Machine-learning estimates, not calculations

silicon in Fd$\bar{3}$m, no. 227, diffusion of the W$_{Si}$-V$_{Si}$ complex, diamond-cubic, +1 charge state
functional: surrogate HSE06
migration barrier: 2.05 eV

4H-silicon carbide, complex formed by Be on the C site and Pd on the Si site (Be$_{C}$–Pd$_{Si}$)
functional: estimated HSE06
pairing energy for (Be$_{C}$–Pd$_{Si}$)[2-] from Be$_{C}$[-] + Pd$_{Si}$[-] (> 0 is attractive): 0.98 eV

diamond-cubic germanium, complex formed by Au at a substitutional site and interstitial Li (Au$_{Ge}$–Li$_{i}$)
functional: ML-HSE06
remark: shallow levels aren't counted
ε(-/2-) − E$_v$: 0.73 eV

hexagonal lanthanum oxide in P$\bar{3}$m1, no. 164, complex formed by As on the La site and interstitial Na (As$_{La}$–Na$_{i}$)
functional: surrogate HSE06
pairing energy for neutral defects (> 0 is attractive): 1.56 eV

wurtzite gallium nitride in P6$_3$mc, no. 186, complex formed by interstitial Ga and interstitial N (Ga$_{i}$–N$_{i}$)
functional: ML-estimated HSE06
remark: shallow levels aren't counted
E$_c$ − ε(3+/2+): 2.86 eV

cubic yttrium oxide in Ia$\bar{3}$, no. 206, complex formed by O on the Y site and Sn on the Y site (O$_{Y}$–Sn$_{Y}$)
functional: ML-estimated HSE06
remark: shallow levels aren't counted
ε(+/0) − E$_v$: 2.58 eV

molybdenite (molybdenum disulfide) in P6$_3$/mmc, no. 194, complex formed by Ca on the Mo site and Nb on the Mo site (Ca$_{Mo}$–Nb$_{Mo}$)
functional: surrogate HSE06
remark: shallow levels aren't counted
ε(-/2-) − E$_v$: 0.7 eV

α-quartz silica, complex formed by C on the O site and a Si vacancy (C$_{O}$–V$_{Si}$)
functional: ML-predicted HSE06
remark: shallow levels aren't counted
ε(-/2-) − E$_v$: 5.42 eV

wurtzite AlN in P63mc, As on N's site next to Sc on Al's site
functional: ML-HSE06
pairing energy for (As$_{N}$–Sc$_{Al}$)[2+] from As$_{N}$[2+] + Sc$_{Al}$[0] (> 0 is attractive): 0.4 eV

periclase (magnesium oxide), complex formed by As on the O site and I on the O site (As$_{O}$–I$_{O}$)
functional: surrogate HSE06
pairing energy for (As$_{O}$–I$_{O}$)[2+] from As$_{O}$[+] + I$_{O}$[+] (> 0 is attractive): 0.57 eV

monoclinic hafnium oxide in P2$_1$/c, no. 14, complex formed by S on the O site and interstitial Na (S$_{O}$–Na$_{i}$)
functional: surrogate HSE06
remark: shallow levels aren't counted
E$_c$ − ε(3+/+): 3.85 eV

2H-tungsten disulfide, complex formed by Al on the W site and Fe on the W site (Al$_{W}$–Fe$_{W}$)
functional: estimated HSE06
remark: shallow levels aren't counted
ε(2-/3-) − E$_v$: 1.1 eV